A fitted model's guesses for known or invented materials.

MgFe2Si2SnS9O36 in R3c was studied in ML-r2SCANh, where its formation energy equals -1.72 eV/atom.